About these data: all values are estimated by a machine-learned model of the named method and are neither calculated nor measured. Some random noise has been added.

Property: relaxed separation energy per unit area; system: Mo(110) on TaN-ended ε-Fe2N-type Ta2N(10-11) with B at an areal density of 9.2 nm^-2 trapped beneath the film (remark: this method has passed no lab check, and failed one on pairs that react); ML-estimated r2SCAN+rVV10 value: about 4.0 J/m².
In the ML-estimated r2SCAN description of Ga on the Si sublattice at the SiGe(110) face beneath a layer of W (bcc) (remark: an idealized interface), the interface segregation energy is -0.1 eV.
Applied to a single N interstitial added to a vacant site bordered by one N in substitutional positions in germanium, ML-estimated HSE06 gives the neutral-interstitial binding energy as 2.94 eV.
With the ML-estimated HSE06 functional, the complex binding energy (sum of the two neutral formation energies minus that of the neutral pair) for a pair of adjacent defects in diamond comprising one Co atom in an interstitial position and the Au_i defect works out to about 3.48 eV.
In the ML-estimated r2SCAN description of the Yb/Ge(110) heterointerface hosting an extra Zn atom between lattice sites (remark: an idealized interface), the best-site segregation energy (interface minus semiconductor interior) is -2.4 eV.
[ML-estimated HSE06] The binding energy (drop in energy from two distant neutral defects to one neutral pair) for a complex of the Al-on-Ge substitution and a substitutional O atom at nearest-neighbour separation in germanium is 1.71 eV.
This section concerns an interface between TaSi2 and Ge(111) containing a single In atom replacing Ge (remark: an idealized interface), whose segregation energy per dopant atom in ML-estimated r2SCAN is -0.7 eV.
For the interstitial detachment energy (cost of moving the added interstitial far from the cluster, all species neutral) of interstitial C held at a cluster of two Zn substituted next to a vacancy in germanium, ML-estimated HSE06 yields about 4.6 eV.
In the ML-estimated HSE06 description of Hf at a site normally held by Si adjacent to substitutional N on the C site in SiC (F-43m), the pair binding energy (neutral charge states, negative if unbound) is 0.92 eV.
Checked the ML-estimated HSE06 binding energy (neutral pair relative to its separate neutral parts, positive if bound) for a pair of adjacent defects in SiGe, ordered as zinc blende (the real alloy is random) comprising a single vanadium interstitial and substitutional Re on the Ge site and got 2.3 eV.
